Machine-learning estimates

Within ML-r2SCAN+rVV10 with HSE06 band edges, F-43m SiGe(110) on Pca21 ZrO2(110) is found to have a valence band step from the substrate to the film of 4.29 eV.
Co(0001) on B-ended MoB2(0001) (rhombohedral MoB2 structure) was studied in ML-r2SCAN+rVV10 (remark: this method failed a lab check), where its work of separation (WoS) equals 4.18 J m⁻².
amorphous zirconia with a Co3Fe metal gate, with 2 O/nm² at the interface was studied in ML-DFT-r2SCAN (remark: a learned potential made the glass; this method failed a lab check), where its WF_eff equals 4.51 eV.
Within ML-r2SCAN with HSE06 band edges, a Zn interstitial in Sn2ZnO5 (Cmcm, No. 63) (remark: further charges may be stable) is found to have a (1+/0) charge transition level above the VBM of 2.76 eV.
MgBiO3 (R3, No. 146) was studied in ML-HSE06 with spin-orbit coupling where it matters, over all directions, where its me* equals 1.12 m_e.
N on the O site in Ta2Bi4O11 (P-1, No. 2) (at the chemical potential limit most favorable to the defect) was studied in ML-r2SCAN with HSE06 band edges (remark: further charges may be stable), where its defect formation energy at mid-gap equals 2.50 eV.
Within ML-HSE06 + SOC, an In0.25Al0.625Ga0.125As0.25P0.75/indium phosphide heterostructure on InAs(001) (remark: this method failed a lab check) is found to have a conduction band step from the first layer to the second layer of -0.23 eV.
Within an ML model of a dielectric-dependent hybrid + SOC, PbZr0.75Ti0.25O3/SrSnO3 on BiAl0.25Sc0.75O3(001) (remark: this method failed a lab check) is found to have a valence band step from the second layer to the first layer of 1.69 eV.
Within ML-DFT-r2SCAN, Zr4TiC2Cu3 (C2/m, No. 12) is found to have a shear modulus of 58 GPa.
a vanadium(110) coating on lithium phosphate (110) was studied in ML-r2SCAN+rVV10 (remark: this method failed a lab check), where its work of separation (WoS) equals 0.79 J m⁻².
The (001) surface plane of NiMn2N3 (I4/mmm, No. 139) was studied in ML-DFT-r2SCAN, where its ΔE_F* (r2SCAN) equals -0.03 eV.
Within ML-DFT-r2SCAN, Au5Cu4 (I4/mmm, No. 139) is found to have a shear modulus of 29.7 GPa.